ML-HSE06 gives a (101) slab of tetragonal K<sub>4</sub>ThMo<sub>4</sub>O<sub>16</sub> (potassium thorium molybdenum oxide) [I4<sub>1</sub>/a] (from the bulk band edges) an ionization potential of 7.62 eV.
ML-r²SCAN predicts that orthorhombic VW<sub>5</sub>Co<sub>6</sub> intermetallic [Immm] has a plasma frequency of 3.89 eV.
ML-r²SCAN+D3 predicts that amorphous germanium-arsenic-sulfur (25 at.% Ge, 19 at.% As and 56 at.% S) (remark: a learned potential made the glass) has a formation energy of -0.18 eV/atom.
ML-r²SCAN gives monoclinic Ba<sub>2</sub>ZnPt intermetallic [P2<sub>1</sub>/m] a bulk modulus of 27.0 GPa.
ML-r²SCAN gives trigonal Ca3 Cu12 Mg4 Mn4 Y1 [P-31m] a resistivity at 300 K of 29.5 μΩ cm.
ML-r²SCAN predicts that monoclinic LaCuSi<sub>11</sub> (lanthanum copper silicide) [C2/m] has a formation energy of -0.06 eV per atom.
ML-r²SCAN gives hexagonal Er<sub>6</sub>MnSb<sub>2</sub> (erbium manganese antimonide) [P-62m] a plasma frequency of 1.71 eV.
ML-r²SCAN with HSE06 band edges gives a barium-on-hafnium antisite (Ba<sub>Hf</sub>) in rhombohedral Ba1 Hf4 O24 P6 [R-3] (in the growth regime where the defect forms most readily) (remark: further charges may be stable) a formation energy with Fermi level in mid gap of 2.05 eV.
ML-r²SCAN+rVV10 with HSE06 band edges predicts that TiTe<sub>2</sub>(0001) [P-3m1] on La<sub>2</sub>O<sub>3</sub>(0001) [P-3m1] (remark: this method failed a lab check) has an electron barrier of 3.97 eV.
ML-r²SCAN+rVV10 gives Cu4HfTe4 [P-43m] a formation energy of -0.33 eV per atom.
ML-HSE06 + spin-orbit coupling gives Al0.0625Ga0.9375P0.625Sb0.375/In0.5625Al0.4375As0.4375Sb0.5625 on In0.3125Al0.375Ga0.3125As0.6875Sb0.3125(001) (remark: this method failed a lab check) an electron barrier from the first layer into the second of 0.15 eV.
ML-r²SCAN with HSE06 band edges predicts that sulfur-site nitrogen (N<sub>S</sub>) in tetragonal MgBeS<sub>2</sub> (magnesium beryllium sulfide) [I-42d] (remark: further charges may be stable) has a transition level above valence band (0/-1) of 1.13 eV.
ML-r²SCAN predicts that orthorhombic Ta<sub>2</sub>Nb<sub>3</sub>Al intermetallic [Cmmm] has a resistivity at 300 K of 46.3 μΩ cm.
ML-r²SCAN+rVV10 with HSE06 band edges gives MgCu<sub>2</sub>(100) [Fd-3m] on HfZrO<sub>4</sub>(101) [P-1] [baddeleyite (-101)] (remark: this method failed a lab check) an electron barrier of 1.05 eV.
ML-r²SCAN predicts that amorphous Ni69N13As18 (remark: a learned potential made the glass) has a density of 7.82 g/cm³.
ML-HSE06 predicts that monoclinic Cu1 F4 N1 O1 [P2<sub>1</sub>/m] has a predicted band gap of 3.34 eV.